According to ML-HSE06 + spin-orbit coupling, the In0.5Al0.1875Ga0.3125As–AlxGa1−xSb (x = 0.0625) heterointerface, coherently strained to (110)-oriented AlSb (remark: this method failed a lab check) has a hole barrier from In0.5Al0.1875Ga0.3125As into Al0.0625Ga0.9375Sb of -0.5 eV.
According to ML-HSE06 + spin-orbit coupling, the InxGa1−xAs (x = 0.5)–CdxMg1−xSe (x = 0.0625) heterointerface, coherently strained to (001)-oriented GaP0.625Sb0.375 (remark: this method failed a lab check) has a hole barrier from In0.5Ga0.5As into Cd0.0625Mg0.9375Se of 1.8 eV.
At the ML-HSE06 + spin-orbit coupling level, the HgxMg1−xSe (x = 0.6875)–CdxMg1−xSe (x = 0.0625) heterointerface, coherently strained to (001)-oriented Zn0.125Cd0.875Se (remark: this method failed a lab check) shows a hole barrier from Hg0.6875Mg0.3125Se into Cd0.0625Mg0.9375Se of 0.9 eV.
At the ML-HSE06 + spin-orbit coupling level, the GaAs1−xSbx (x = 0.3125)–InxAl1−xP (x = 0.875) heterointerface, coherently strained to (001)-oriented In0.25Al0.75As (remark: this method failed a lab check) shows a hole barrier from GaAs0.6875Sb0.3125 into In0.875Al0.125P of 0.8 eV.
According to ML-HSE06 + spin-orbit coupling, the Si1−xGex (x = 0.90625)–AlxGa1−xAs (x = 0.4375) heterointerface, coherently strained to (110)-oriented Sn (remark: this method failed a lab check) has a hole barrier from Si0.09375Ge0.90625 into Al0.4375Ga0.5625As of 0.7 eV.
According to ML-HSE06 + spin-orbit coupling, In0.125Ga0.875As/GaAs0.75Sb0.25 on In0.25Ga0.75As(001) (remark: this method failed a lab check) has a hole barrier from In0.125Ga0.875As into GaAs0.75Sb0.25 of -0.2 eV.
According to ML-HSE06 + spin-orbit coupling, the In0.3125Al0.6875As0.8125Sb0.1875–In0.25Al0.6875Ga0.0625As heterointerface, coherently strained to (001)-oriented InP (remark: this method failed a lab check) has a hole barrier from In0.3125Al0.6875As0.8125Sb0.1875 into In0.25Al0.6875Ga0.0625As of 0.2 eV.
At the ML-HSE06 + spin-orbit coupling level, the InAs–In0.0625Al0.5Ga0.4375Sb heterointerface, coherently strained to (001)-oriented InAs (remark: this method failed a lab check) shows a hole barrier from InAs into In0.0625Al0.5Ga0.4375Sb of -0.5 eV.
According to ML-HSE06 + spin-orbit coupling, the AlAs1−xPx (x = 0.0625)–In0.4375Al0.5625As0.375P0.625 heterointerface, coherently strained to (001)-oriented InP (remark: this method failed a lab check) has a hole barrier from AlAs0.9375P0.0625 into In0.4375Al0.5625As0.375P0.625 of 0.1 eV.
According to ML-HSE06 + spin-orbit coupling, the In0.1875Ga0.8125As0.6875Sb0.3125–GaAs1−xPx (x = 0.8125) heterointerface, coherently strained to (001)-oriented GaAs (remark: this method failed a lab check) has a hole barrier from In0.1875Ga0.8125As0.6875Sb0.3125 into GaAs0.1875P0.8125 of 0.8 eV.
According to ML-HSE06 + spin-orbit coupling, Al0.25Ga0.75As0.75Sb0.25/Zn0.875Mg0.125S0.1875Se0.8125 on GaAs(110) (remark: this method failed a lab check) has a hole barrier from Al0.25Ga0.75As0.75Sb0.25 into Zn0.875Mg0.125S0.1875Se0.8125 of 1.5 eV.
According to ML-HSE06 + spin-orbit coupling, Zn0.4375Cd0.5625Se/In0.875Al0.125P on InP(001) (remark: this method failed a lab check) has a hole barrier from Zn0.4375Cd0.5625Se into In0.875Al0.125P of -0.3 eV.